Machine-learning estimates, not calculations

ML-predicted r²SCAN+rVV10 gives a FePd(001)/B$_{13}$C$_2$(0001) stack an ideal work of separation (W$_{sep}$) of 4.49 J/m2.